crystal, symmetry, system, functional, result
Ti3Nb2N4, C2/m, (20-3) face, ML-r²SCAN, work function 3.1 eV
HgCd3S4, R-3m, (0001) surface, ML-r²SCAN, ionization potential 6.0 eV